# Estimates from a network trained on simulations for known or invented materials (not simulated directly)

1. Ca₆Zn₃Ni₅Au₉ (space group Cmcm, orthorhombic): ML-r2SCAN meta-GGA R at λ = 450 nm 55.0 %